# Predictions of a model fitted to DFT for real and hypothetical materials

Calculations on the C7H7N2O8Pr (111) surface (P-1) (from the bulk band edges) with ML-r2SCAN (remark: 4f levels left out) yield an E_vac − E_VBM of 6.72 eV.

Calculations on a Zn(0001) coating on W2C(111) with ML-r2SCAN+rVV10 (remark: this method failed a lab check) yield an ideal work of separation (W_sep) of 2.61 J/m^2.

Calculations on Ti-doped Co at 750 K with ML-r2SCAN yield a GB segregation free energy of -0.35 eV.

With ML-r2SCAN+rVV10, we obtain for Sr6RhBi2 (P-62m) a predicted bandgap of 0.00 eV.

Calculations on Mg2Pt3In intermetallic (P-3m1) with ML-PBEsol yield a ρ(300 K) of 7.6 μΩ cm.

Calculations on TiReW14 (Cmmm) with ML-r2SCAN yield a free-carrier plasma frequency of 6.17 eV.

With ML-r2SCAN, we obtain for melt-quenched amorphous Sn19.6Ba10.7Si4.1Te2.6O63.1 (remark: a learned potential made the glass) a static relative permittivity of 13.0.

Calculations on the Ag12InP6S21O (010) surface (P21/c) (from the bulk band edges) with ML-HSE06 yield an E_vac − E_VBM of 6.09 eV.

Calculations on the scandium ruthenium phosphide Sc4Ru3P (P4/mmm) with ML-r2SCAN yield a shear elastic modulus of 60 GPa.

Calculations on CaTa2O6 (Pbam) with ML-r2SCAN yield an electronic contribution to the dielectric constant from r2SCAN of 4.47.

Calculations on the CGe (211) surface (F-43m) with ML-r2SCAN yield a specific surface energy of 2.42 J/m^2.

With ML-r2SCAN, we obtain for the interface between AuZn and GaAs(100) a specific interfacial energy of 0.74 J/m^2.

Calculations on tetragonal ZnGeAs2(100) covered by orthorhombic CaNb2O4(100), coincidence cell 2 with ML-r2SCAN+rVV10 (remark: this method failed a lab check) yield a separation work of 1.15 J/m^2.

With ML-r2SCAN, we obtain for melt-quenched amorphous Zr17.3Si10Y7.3O65.5 (remark: a learned potential made the glass) a static relative permittivity of 15.7.

Calculations on magnesium metavanadate (P-1) with ML-r2SCAN+U, with HSE06's ε∞ yield a static dielectric constant of 12.8.

Calculations on the magnesium zinc beryllium sulfide MgZnBeS3 (Pmn21) with ML-r2SCAN yield a static dielectric constant of 7.7.